Calculated results with some random noise added

Compound	Symmetry	System	Method	Remark	Result
alpha-Al2O3	-	complex of substitutional carbon on the oxygen sublattice and yttrium at an aluminum site	approximate HSE06	-	binding energy (positive if they attract) (C_O(-1) + Y_Al(0) → C_O–Y_Al(-1)) 0.44 eV
monoclinic ZrO2	-	Y_Zr-H_i pair	approximate HSE06	-	transition level above valence band (+1/0) 0.31 eV
monoclinic HfO2	P21/c	Si at a site normally held by Hf in the first coordination shell of a single Zr atom replacing Hf	approximate HSE06	some electrons of Si_Hf–Zr_Hf(-2) may be the host's own	transition level for -1/-2 relative to the VBM 4.59 eV
zinc-blende GaAs	F-43m	N_As-H_i pair	approximate HSE06	-	charge-neutral pair binding energy 1.78 eV
alpha-quartz SiO2	P3221	Mg on Si's site next to interstitial K	approximate HSE06	-	binding energy (positive if they attract) (Mg_Si(-1) + K_i(+1) → Mg_Si–K_i(0)) 1.71 eV